Machine-learning estimates for materials that may not exist (not calculations):

Calculations on Ga2ZnSiSbAs2P in Cc with ML-HSE06 yield an average volume per atom of 23 Å^3/atom.
With ML-r²SCAN+rVV10, we obtain for AlYSe3 in Pm an average volume per atom of 27 Å^3/atom.
With ML-r²SCAN+rVV10, we obtain for Li7O2F3 in I4/mmm an average volume per atom of 8.3 Å^3/atom.
With ML-r2SCAN, we obtain for Ga6La5 in Immm an average volume per atom of 27 Å^3/atom.